Neural-network predictions (not first-principles results).

1. Sc2CBr2 [R-3m]: ML-GW (G0W0@HSE06) estimated band gap 1.88 eV
2. orthorhombic Cl6H18N28 [Pmm2, #25]: ML-HSE06 estimated band gap 4.91 eV
3. tetragonal LaMgO4Y [P4122, #91]: ML-HSE06 estimated band gap 5.20 eV
4. triclinic B24F4Ga2H10O10P2 [P-1, #2]: ML-HSE06 estimated band gap 4.00 eV
5. Nb3TeH3Cl4 [P3m1]: ML-DD-r2SCANH with spin-orbit coupling estimated band gap 1.49 eV
6. hexagonal F5Fr [P63/mmc, #194]: ML-HSE06 estimated band gap 3.53 eV
7. triclinic B2MgO5Sr [P1, #1]: ML-HSE06 estimated band gap 6.32 eV
8. triclinic Al3CuO5 [P-1, #2]: ML-HSE06 estimated band gap 3.76 eV